ML-r2SCAN with hybrid band edges predicts that the amorphous boron oxide/molybdenum disulfide monolayer heterojunction (remark: a learned potential made the glass; this method failed a lab check) has a conduction band offset (B2O3 minus MoS2) of 3.76 eV. ML-r2SCAN with hybrid band edges predicts that the amorphous Ge0.7Zn0.3O1.7/germanium heterojunction (remark: a learned potential made the glass; this method failed a lab check) has a conduction band offset (Ge0.7Zn0.3O1.7 minus Ge) of 0.93 eV. ML-r2SCAN with hybrid band edges predicts that the amorphous Al0.7B0.3O0.91N0.39/4H-SiC heterojunction (remark: a learned potential made the glass; this method failed a lab check) has a conduction band offset (Al0.7B0.3O0.91N0.39 minus 4H-SiC) of 1.29 eV. ML-r2SCAN with hybrid band edges predicts that the amorphous Al0.5Ge0.5O1.5Lu0.17/gallium nitride heterojunction (remark: a learned potential made the glass; this method failed a lab check) has a conduction band offset (Al0.5Ge0.5O1.5Lu0.17 minus GaN) of 1.61 eV. ML-r2SCAN with hybrid band edges gives amorphous Si3N4 on InP (remark: a learned potential made the glass; this method failed a lab check) a conduction band offset (Si3N4 minus InP) of 2.54 eV. ML-r2SCAN with hybrid band edges gives the amorphous YO1.29N0.14/molybdenum diselenide monolayer heterojunction (remark: a learned potential made the glass; this method failed a lab check) a conduction band offset (Y1O1.29N0.14 minus MoSe2) of 2.79 eV. ML-r2SCAN with hybrid band edges gives the amorphous Sn0.6Al0.4O1.8/germanium heterojunction (remark: a learned potential made the glass; this method failed a lab check) a conduction band offset (Sn0.6Al0.4O1.8 minus Ge) of 0.04 eV. ML-r2SCAN with hybrid band edges gives the amorphous Ba0.8Hf0.2Se1.2/gallium nitride heterojunction (remark: a learned potential made the glass; this method failed a lab check) a conduction band offset (Ba0.8Hf0.2Se1.2 minus GaN) of 1.13 eV. ML-r2SCAN with hybrid band edges gives the amorphous SiZrSe4/Ga2AsSb heterojunction (remark: a learned potential made the glass; this method failed a lab check) a conduction band offset (SiZrSe4 minus Ga2AsSb) of 1.52 eV. ML-r2SCAN with hybrid band edges predicts that the amorphous Si0.6Sc0.4O1.8/SiGe heterojunction (remark: a learned potential made the glass; this method failed a lab check) has a conduction band offset (Si0.6Sc0.4O1.8 minus SiGe) of 2.85 eV. ML-r2SCAN with hybrid band edges gives the amorphous Ca0.8Ge0.2O1.2/4H-SiC heterojunction (remark: a learned potential made the glass; this method failed a lab check) a conduction band offset (Ca0.8Ge0.2O1.2 minus 4H-SiC) of -0.40 eV. ML-r2SCAN with hybrid band edges gives the amorphous Ga0.8Ba0.2O1.4/Ga2AsP heterojunction (remark: a learned potential made the glass; this method failed a lab check) a conduction band offset (Ga0.8Ba0.2O1.4 minus Ga2AsP) of 0.07 eV.